ML estimates for real and hypothetical materials (not first-principles results):

* monoclinic K2In2Te3 (C2/m, #12): ML-G0W0 with spin-orbit coupling estimated band gap 1.84 eV
* orthorhombic K3OsO5 (Cmcm, #63): ML-HSE06 hybrid DFT estimated band gap 1.62 eV
* rhombohedral Li6PbCd2O6 (R-3, #148): ML-DD-r2SCANH with spin-orbit coupling estimated band gap 3.95 eV
* Ba3InSnTaO9 (P3m1): ML-HSE06 hybrid DFT estimated band gap 4.96 eV
* monoclinic PdSiSe3 (C2/m, #12): ML-HSE06 hybrid DFT estimated band gap 1.81 eV
* Rb2NbI6 (Ccce): ML-HSE06 hybrid DFT estimated band gap 1.21 eV
* monoclinic AcGaZrO5 (Pm, #6): ML-HSE06 hybrid DFT estimated band gap 5.17 eV
* MgSiF6·6H2O (P21/c): ML-HSE06 hybrid DFT estimated band gap 8.06 eV
* monoclinic CuIn3P2S2 (Pm, #6): ML-HSE06 hybrid DFT estimated band gap 0.96 eV
* La4Rh3Bi8 (P-4m2): ML-HSE06 hybrid DFT estimated band gap 0.00 eV
* monoclinic SrYBiSe4 (P2/m, #10): ML-HSE06 hybrid DFT estimated band gap 1.98 eV
* trigonal Ra3Ni2F12 (P-3m1, #164): ML-HSE06 hybrid DFT estimated band gap 2.62 eV
* monoclinic Y3TiPbI9Cl6 (P2/c, #13): ML-HSE06 hybrid DFT estimated band gap 2.47 eV
* cubic K3TaSe4 (I-43m, #217): ML-HSE06 hybrid DFT estimated band gap 2.88 eV
* monoclinic C14H18N4O4 (P21/c, #14): ML-HSE06 hybrid DFT estimated band gap 3.79 eV
* Rb8Li8Mg7MnO16 (Cm): ML-HSE06 hybrid DFT estimated band gap 3.03 eV